Estimated by a model fitted to DFT

Task: estimate the surrogate DFT-HSE06 result for the complex formed by a substitutional Sr impurity at the Zr site and a Cr interstitial ($\mathrm{Sr_{Zr}}$–$\mathrm{Cr_{i}}$) in m-ZrO$_{2}$ (remark: shallow levels aren't counted).
Answer: transition level ε(2-/3-) measured from the VBM 5.15 eV

Q: What does surrogate DFT-HSE06 give for S on O's site next to Si on O's site in α-SnO (P4/nmm)?
A: The complex binding energy for $\mathrm{S_{O}}$[0] + $\mathrm{Si_{O}}$[4+] → ($\mathrm{S_{O}}$–$\mathrm{Si_{O}}$)[4+] (positive means attraction) is 0.57 eV.

Q: What does ML-estimated DFT-HSE06 give for the complex formed by a substitutional Ga impurity at the Al site and a N interstitial ($\mathrm{Ga_{Al}}$–$\mathrm{N_{i}}$) in α-Al$_{2}$O$_{3}$ (R$\bar{3}$c, rhombohedral) (remark: shallow levels aren't counted)?
A: The transition level ε(+/0) measured from the VBM is 2.81 eV.

Task: estimate the ML-estimated DFT-r2SCAN result for $\mathrm{Va_{O}}$-mediated $\mathrm{Br_{O}}$ diffusion in Be1 O1 (P6$_{3}$mc, hexagonal) (wurtzite, q=+3).
Answer: migration barrier 2.89 eV

Q: What does ML-predicted DFT-HSE06 give for the complex formed by a substitutional Ta impurity at the Mo site and a F interstitial ($\mathrm{Ta_{Mo}}$–$\mathrm{F_{i}}$) in molybdenite (MoS$_{2}$) (P6$_{3}$/mmc, hexagonal) (remark: shallow levels aren't counted)?
A: The transition level ε(-/2-) measured from the VBM is 0.36 eV.

Q: What does ML-estimated DFT-HSE06 give for the complex formed by a substitutional P impurity at the Hf site and a H interstitial ($\mathrm{P_{Hf}}$–$\mathrm{H_{i}}$) in monoclinic HfO$_{2}$ (remark: shallow levels aren't counted)?
A: The transition level ε(0/2-) measured down from the CBM is 1.19 eV.

Q: What does ML-predicted DFT-HSE06 give for Cr on Si's site next to F on C's site in 3C-SiC (F-43m)?
A: The complex binding energy for neutral defects (positive means attraction) is 0.99 eV.

Q: What does ML-estimated DFT-HSE06 give for the complex formed by a Cl interstitial and a Mn interstitial ($\mathrm{Cl_{i}}$–$\mathrm{Mn_{i}}$) in hexagonal BN (remark: shallow levels aren't counted)?
A: The transition level ε(3+/2+) measured from the VBM is 0.66 eV.

Q: What does surrogate DFT-HSE06 give for Fe on Ga's site next to interstitial N in beta-Ga2O3 (C2/m) (remark: shallow levels aren't counted)?
A: The transition level ε(3+/2+) measured from the VBM is 0.13 eV.

Q: What does estimated DFT-r2SCAN give for $\mathrm{Va_{Ga}}$-mediated $\mathrm{Mo_{Ga}}$ diffusion in Ga1 N1 (P6$_{3}$mc, hexagonal) (wurtzite, q=-2)?
A: The migration barrier is 2.57 eV.

Q: What does ML-estimated DFT-HSE06 give for As on O's site next to Hf on Ga's site in InGaZnO4 (P2/m) (an ordered alloy) (remark: shallow levels aren't counted)?
A: The transition level ε(+/0) measured from the VBM is 1.74 eV.

Task: estimate the estimated DFT-HSE06 result for the complex formed by a substitutional Li impurity at the La site and a substitutional Mg impurity at the La site ($\mathrm{Li_{La}}$–$\mathrm{Mg_{La}}$) in hexagonal La$_{2}$O$_{3}$ (P$\bar{3}$m1, trigonal) (remark: shallow levels aren't counted).
Answer: transition level ε(-/3-) measured from the VBM 1.54 eV

Q: What does surrogate DFT-r2SCAN give for Ta hopping between interstitial positions in Se1 Zn1 (F$\bar{4}$3m, cubic) (zinc-blende, q=+2)?
A: The migration barrier is 1.36 eV.

Task: estimate the ML-DFT-r2SCAN result for $\mathrm{Va_{B}}$-mediated $\mathrm{Ni_{B}}$ diffusion in As1 B1 (F$\bar{4}$3m, cubic) (zinc-blende, q=0).
Answer: migration barrier 3.23 eV

Q: What does ML-predicted DFT-HSE06 give for the complex formed by a N interstitial and a Na interstitial ($\mathrm{N_{i}}$–$\mathrm{Na_{i}}$) in c-Si (remark: shallow levels aren't counted)?
A: The transition level ε(+/0) measured from the VBM is 0.26 eV.

Q: What does ML-predicted DFT-HSE06 give for As on O's site next to interstitial H in rutile SnO2 (P42/mnm)?
A: The complex binding energy for neutral defects (positive means attraction) is 1.55 eV.

Task: estimate the surrogate DFT-HSE06 result for the complex formed by a substitutional Ca impurity at the Ce site and a H interstitial ($\mathrm{Ca_{Ce}}$–$\mathrm{H_{i}}$) in ceria (CeO$_{2}$) (Fm$\bar{3}$m, cubic) (remark: shallow levels aren't counted).
Answer: transition level ε(+/-) measured from the VBM 0.86 eV

Q: What does estimated DFT-HSE06 give for the complex formed by a substitutional F impurity at the O site and a substitutional Ta impurity at the Ge site ($\mathrm{F_{O}}$–$\mathrm{Ta_{Ge}}$) in rutile GeO$_{2}$ (P4$_{2}$/mnm, tetragonal)?
A: The complex binding energy for neutral defects (positive means attraction) is -0.28 eV.

Task: estimate the ML-estimated DFT-HSE06 result for the complex formed by a substitutional Nb impurity at the Ga site and a substitutional Zr impurity at the Ga site ($\mathrm{Nb_{Ga}}$–$\mathrm{Zr_{Ga}}$) in cubic GaAs.
Answer: complex binding energy for $\mathrm{Nb_{Ga}}$[0] + $\mathrm{Zr_{Ga}}$[+] → ($\mathrm{Nb_{Ga}}$–$\mathrm{Zr_{Ga}}$)[+] (positive means attraction) 0.17 eV

Task: estimate the surrogate DFT-HSE06 result for the complex formed by a substitutional Hf impurity at the Si site and a Fe interstitial ($\mathrm{Hf_{Si}}$–$\mathrm{Fe_{i}}$) in low quartz (SiO$_{2}$).
Answer: complex binding energy for $\mathrm{Hf_{Si}}$[0] + $\mathrm{Fe_{i}}$[2+] → ($\mathrm{Hf_{Si}}$–$\mathrm{Fe_{i}}$)[2+] (positive means attraction) 0.35 eV

Q: What does surrogate DFT-HSE06 give for the complex formed by a substitutional F impurity at the Sb site and a substitutional N impurity at the Sb site ($\mathrm{F_{Sb}}$–$\mathrm{N_{Sb}}$) in zinc-blende GaSb (F$\bar{4}$3m, cubic)?
A: The complex binding energy for $\mathrm{F_{Sb}}$[0] + $\mathrm{N_{Sb}}$[0] → ($\mathrm{F_{Sb}}$–$\mathrm{N_{Sb}}$)[0] (positive means attraction) is 0.48 eV.

Task: estimate the ML-DFT-HSE06 result for the complex formed by a substitutional Cl impurity at the P site and a Be interstitial ($\mathrm{Cl_{P}}$–$\mathrm{Be_{i}}$) in ZB InP.
Answer: complex binding energy for $\mathrm{Cl_{P}}$[0] + $\mathrm{Be_{i}}$[0] → ($\mathrm{Cl_{P}}$–$\mathrm{Be_{i}}$)[0] (positive means attraction) 0.76 eV

Task: estimate the ML-predicted DFT-HSE06 result for the complex formed by a substitutional Be impurity at the Si site and a H interstitial ($\mathrm{Be_{Si}}$–$\mathrm{H_{i}}$) in sinoite (Si$_{2}$N$_{2}$O) (remark: shallow levels aren't counted).
Answer: transition level ε(+/0) measured from the VBM 0.18 eV

Q: What does ML-predicted DFT-HSE06 give for the complex formed by a substitutional La impurity at the Zr site and a substitutional Li impurity at the Zr site ($\mathrm{La_{Zr}}$–$\mathrm{Li_{Zr}}$) in ordered Hf$_{0.5}$Zr$_{0.5}$O$_{2}$ (Pc, monoclinic) (ordered alloy phase)?
A: The complex binding energy for $\mathrm{La_{Zr}}$[0] + $\mathrm{Li_{Zr}}$[0] → ($\mathrm{La_{Zr}}$–$\mathrm{Li_{Zr}}$)[0] (positive means attraction) is 1.36 eV.

Task: estimate the ML-predicted DFT-HSE06 result for the complex formed by a substitutional C impurity at the W site and a Cu interstitial ($\mathrm{C_{W}}$–$\mathrm{Cu_{i}}$) in 2H-WSe$_{2}$.
Answer: complex binding energy for $\mathrm{C_{W}}$[0] + $\mathrm{Cu_{i}}$[+] → ($\mathrm{C_{W}}$–$\mathrm{Cu_{i}}$)[+] (positive means attraction) 0.37 eV

Task: estimate the ML-DFT-HSE06 result for the complex formed by a substitutional As impurity at the N site and a substitutional K impurity at the Si site ($\mathrm{As_{N}}$–$\mathrm{K_{Si}}$) in beta-Si$_{3}$N$_{4}$.
Answer: complex binding energy for neutral defects (positive means attraction) 3.33 eV

Task: estimate the ML-estimated DFT-HSE06 result for the complex formed by a substitutional Ta impurity at the In site and a substitutional Zr impurity at the In site ($\mathrm{Ta_{In}}$–$\mathrm{Zr_{In}}$) in bixbyite In$_{2}$O$_{3}$ (Ia$\bar{3}$, cubic).
Answer: complex binding energy for Fermi level at the host's own trapped hole's level (positive means attraction) -0.57 eV

Q: What does ML-DFT-HSE06 give for the complex formed by a substitutional Ti impurity at the Cd site and a vacant Te site ($\mathrm{Ti_{Cd}}$–$\mathrm{Va_{Te}}$) in cubic CdTe?
A: The complex binding energy for Fermi level at the valence band maximum (positive means attraction) is -1.24 eV.

Task: estimate the ML-DFT-HSE06 result for Sr on Ca's site next to Zr on Ca's site in CaF2 (Fm-3m).
Answer: complex binding energy for Fermi level in the middle of the gap (positive means attraction) 0.18 eV

Task: estimate the ML-estimated DFT-HSE06 result for Hf on Al's site next to Sn on Al's site in wurtzite AlN (P63mc).
Answer: complex binding energy for neutral defects (positive means attraction) 1.74 eV

Q: What does surrogate DFT-HSE06 give for the complex formed by a substitutional Na impurity at the Hf site and a Cu interstitial ($\mathrm{Na_{Hf}}$–$\mathrm{Cu_{i}}$) in Hf1 O4 Si1 (I4$_{1}$/amd, tetragonal) (remark: shallow levels aren't counted)?
A: The transition level ε(2-/4-) measured from the VBM is 6.99 eV.

Q: What does ML-DFT-HSE06 give for the complex formed by a substitutional Be impurity at the Zr site and a substitutional N impurity at the O site ($\mathrm{Be_{Zr}}$–$\mathrm{N_{O}}$) in O4 Si1 Zr1 (I4$_{1}$/amd, tetragonal)?
A: The complex binding energy for $\mathrm{Be_{Zr}}$[-] + $\mathrm{N_{O}}$[4+] → ($\mathrm{Be_{Zr}}$–$\mathrm{N_{O}}$)[3+] (positive means attraction) is 4.87 eV.